Estimated by a model fitted to DFT

HfO2 [Pca21], one Ti atom in place of a host Hf atom paired with substitutional Te on the O site at nearest-neighbour distance
functional: ML-HSE06
energy gain upon Te_O(0) + Ti_Hf(-2) → Te_O–Ti_Hf(-2): 0.93 eV

zinc-blende ZnSe [F-43m], Be substituting for Zn next to a Ni atom at an interstitial site
functional: estimated HSE06
binding energy (positive if they attract) (Be_Zn(0) + Ni_i(+1) → Be_Zn–Ni_i(+1)): 0.2 eV

zinc-blende CdTe, complex of a Cl_Te substitution and a cobalt atom at an interstitial site
functional: ML-estimated HSE06
pair binding energy for a Fermi level at the conduction band's bottom: 0.09 eV

monoclinic ZrO2 [P21/c], complex of In at a Zr site and La substituting for Zr
functional: ML-HSE06
energy gain upon In_Zr(0) + La_Zr(0) → In_Zr–La_Zr(0): 1.27 eV

4H-SiC, complex of the Sn_C substitutional defect and Mn at a site normally held by C at nearest-neighbour separation
functional: ML-predicted HSE06
fixed-charge binding energy (q = +2): 0.54 eV

zinc-blende GaSb, one C atom in place of a host Ga atom in the first coordination shell of Sc at a site normally held by Ga
functional: ML-estimated HSE06
binding energy of the +1 complex: 0.2 eV

HfZrO4 [Pc], extra Co atom between lattice sites immediately neighbouring N at a site normally held by O, an ordered alloy
functional: ML-predicted HSE06
pair binding energy for a Fermi level at mid-gap: 0.8 eV

wurtzite ZnO, Cu_Zn-Ta_Zn complex
functional: ML-estimated HSE06
equilibrium binding energy at the conduction band's bottom: 0.63 eV